Formula	Space group	System	Functional	Result
VPt2	Immm	(101) surface	ML-RPBE	adsorption energy of CO by RPBE -1.29 eV
tetragonal SrScO	P4/nmm	(112) face	an ML model of the study of adsorption in HSE06+D4 (starting from r2SCAN's structures)	adsorption energy of O by HSE06+D4 -3.24 eV
Y2BiTe	R-3m	(0001) surface	ML-RPBE	adsorption energy of H by RPBE -0.69 eV
monoclinic SrSnBi4	C2/m	(310) face	an ML model of the study of adsorption in HSE06 (starting from r2SCAN's structures)	adsorption energy of S by HSE06 -0.58 eV